Approximate values from a learned model for real and hypothetical materials (not simulated directly):

ML-r²SCAN0 run on pyrite-type magnesium peroxide finished: electronic permittivity = 2.62
ML-DFT-r2SCAN run on monoclinic Hg2As3P (P21) finished: electronic permittivity = 15.2